formula & space group & method & estimated band gap [eV] \\
\hline
monoclinic GeAl₂O₅ & P2₁/c, no. 14 & ML-HSE06 & 5.58 \\
triclinic Li₂Ag₄P₆O₁₈·2H₂O & P-1, no. 2 & ML-HSE06 & 4.29 \\
monoclinic MnBaAs₂ & C2/m, no. 12 & ML-HSE06 & 0.00 \\
KRb3Na2Pd3Cl12 & Cc & ML-G0W0 with spin-orbit coupling & 4.04 \\
CsGa2P3O9 & C2/m & ML-HSE06 & 5.48 \\
monoclinic IrSbSi₂₂O₄₈ & C2/m, no. 12 & ML-HSE06 & 3.50 \\
rhombohedral Sb₂CoSO₆ & R-3, no. 148 & ML-HSE06 & 3.79 \\
monoclinic Ni₂TeO₅ & C2/c, no. 15 & ML-HSE06 & 3.08 \\
CaLa2O4 & Pnma & ML-PBE0 & 5.37 \\
orthorhombic Fe₂Hf₂NaKSe₆ & Amm2, no. 38 & ML-HSE06 & 0.86 \\
orthorhombic GaCa₂SbTe₅ & Cmc2₁, no. 36 & ML-HSE06 & 0.96 \\
rhombohedral NbBiCa₂O₆ & R-3, no. 148 & ML-HSE06 & 3.34 \\
B3Mo2Rh3O15 & P63/mmc & ML-HSE06 & 2.33 \\
orthorhombic Zr₃GeO₈ & Immm, no. 71 & ML-evGW0 & 5.31 \\
Sr2CoIrO6 & P21/c & ML-HSE06 & 1.37 \\
monoclinic Si₁₁HgSn₄Te₁₆ & Cm, no. 8 & ML-HSEsol & 0.31 \\